Ir2SnMn2 (I4/mmm) by ML-r2SCAN -> absorption cross section per unit volume of a small sphere in water from 400 to 700 nm 11.5 μm²/μm³
Y2Ga3Al (Fmmm) by ML-r2SCAN -> interband ε2 at 1.5 eV 17.7
Sr6Y3MoO18 (Pna21), interstitial Li atom by ML-DD-RSH-CAM (remark: further charges may be stable) -> (1+/0) CTL below the CBM 1.07 eV
Nb3Pt (Pm-3n) by ML-r2SCAN -> isochoric specific heat capacity (298 K) 0.200 J/(g K)
Nb5Ga4 (P63/mcm) by ML-r2SCAN -> intensity reflection coefficient at 550 nm 52.3 %
BaHgO2 (Pmc21) by ML-r2SCAN+rVV10 -> elastic modulus c66 20.2 GPa
NiMo4In5 (P4/mmm) by ML-r2SCAN -> intensity reflection coefficient at 633 nm 53.1 %
C6H8Ba2Br6N4 (C2/c) by ML-r2SCAN+rVV10 -> universal anisotropy 1.92
Sc3InN4 (Cmmm) by ML-r2SCAN -> predicted lowest direct energy gap with spin–orbit effects 1.43 eV
Chevrel-phase PrMo6S8 by ML-r2SCAN -> elastic modulus c11 127 GPa
BaNbF7 (Pa-3), at 300 kelvin by ML-r2SCAN -> lattice heat conductivity 0.92 W/(m K)
TiInHf2O8 (Pmm2), at 300 kelvin by ML-r2SCAN -> lattice heat conductivity 4.5 W/(m K)
Ti3PbO (Pm-3m) by ML-r2SCAN -> average elastic wave velocity vm 3.01 km s⁻¹
CdZr4Rh5 (P21/m) by ML-r2SCAN -> bulk modulus 160 GPa
(C8Na6O4)(C4Na4P2) (P-1) by ML-r2SCAN+SOC -> magnitude of the valence-band spin splitting 0.00 meV
MgNiRuP2 (I-4m2) by ML-r2SCAN -> solar absorptivity of the opaque material 45.8 %
LaYRu2Al (Imm2) by ML-r2SCAN -> dielectric loss factor ε″ at 633 nm wavelength 20.7
amorphous Hf47Sn41Al12 oxide by ML-r2SCAN with HSE06's shift (remark: a learned potential made the glass; this method failed a lab check) -> optical constant n at 633 nm 2.026
ScMgNiIr (F-43m) by ML-r2SCAN -> elastic modulus c12 117 GPa
Ba8Ca18MgO27 (R-3m) by ML-r2SCAN -> tensile modulus 143 GPa
HfRhAu2 (P4/mmm) by ML-r2SCAN -> D(EF) 0.537 per eV per atom
Li3PSe4 (R3c) by ML-HSE06 -> below-gap reflectance 0.124
Ge3CoSn3 (C2/m) by ML-r2SCAN -> D(EF) with spin-orbit interaction 0.315 per eV per atom
DyAg2Al2 (P4/nmm) by ML-r2SCAN -> bulk modulus 91 GPa